Machine-learning estimates, not calculations

## monoclinic hafnium oxide (P2₁/c), C_Hf-I_O associate
ML-estimated HSE06 results
remark: shallow levels aren't counted
transition level above valence band (+1/-1): 3.99 eV

## zincblende gallium phosphide, Cl_P-La_Ga associate
surrogate HSE06 results
remark: shallow levels aren't counted
transition level above valence band (+1/0): 1.5 eV

## 4H-silicon carbide (P6₃mc), Cl_C-F_C associate
ML-estimated HSE06 results
remark: shallow levels aren't counted
transition level above valence band (+1/0): 2.46 eV

## α-Al2O3 (R-3c), K on Al's site next to Zr on Al's site
surrogate HSE06 results
remark: shallow levels aren't counted
transition level above valence band (+2/+1): 0.3 eV

## cubic yttrium oxide, S_O-Zr_Y associate
ML-HSE06 results
remark: shallow levels aren't counted
transition level above valence band (+5/+3): 0.7 eV

## hafnon (hafnium silicate), P_O-Coᵢ associate
estimated HSE06 results
remark: shallow levels aren't counted
transition level above valence band (-1/-2): 6.39 eV

## 2H-tungsten diselenide (P6₃/mmc), Ga_Se-Ti_W associate
surrogate HSE06 results
remark: shallow levels aren't counted
transition level above valence band (-1/-2): 1.35 eV

## IGZO (InGaZnO₄) (P2/m), P_Ga-Re_Zn associate, alloy in an ordered configuration
ML-estimated HSE06 results
remark: shallow levels aren't counted
transition level above valence band (+4/+3): 2.01 eV

## monoclinic zirconia (P2₁/c), N_O-Clᵢ associate
ML-estimated HSE06 results
remark: shallow levels aren't counted
transition level above valence band (0/-1): 3.02 eV

## beta-gallium oxide (C2/m), Si_O-Ta_Ga associate
ML-estimated HSE06 results
remark: shallow levels aren't counted
transition level above valence band (+2/+1): 2.66 eV

## low quartz (silica), Nb_Si-Kᵢ associate
ML-HSE06 results
remark: shallow levels aren't counted
transition level above valence band (+1/0): 4.72 eV

## rutile GeO2 (P42/mnm), Si on Ge's site next to Te on O's site
ML-predicted HSE06 results
remark: shallow levels aren't counted
transition level above valence band (+2/+1): 1.32 eV